{"compound": "Ce₆Cu₃Si₂Ir₃", "space_group": "Cm", "method": "ML-r²SCAN", "N(EF) [per eV per atom]": 1.09}
{"compound": "Pt3Cu7", "space_group": "C2/m", "method": "ML-r²SCAN", "N(EF) [per eV per atom]": 0.339}
{"compound": "Ag₃Zn₁₂Ga", "space_group": "P4/mmm", "method": "ML-r²SCAN", "N(EF) [per eV per atom]": 0.270}
{"compound": "YZn₂In", "space_group": "Fm-3m", "method": "ML-r²SCAN", "N(EF) [per eV per atom]": 0.235}
{"compound": "Y₄GeP₃", "space_group": "Pm-3m", "method": "ML-r²SCAN", "N(EF) [per eV per atom]": 0.288}
{"compound": "Y₃MgRh₈", "space_group": "R3m", "method": "ML-r²SCAN", "N(EF) [per eV per atom]": 0.593}
{"compound": "ScZr₃Ge₈", "space_group": "R3m", "method": "ML-r²SCAN", "N(EF) [per eV per atom]": 0.249}
{"compound": "Fe6Mo5Ir", "space_group": "P-62m", "method": "ML-r²SCAN", "N(EF) [per eV per atom]": 0.78}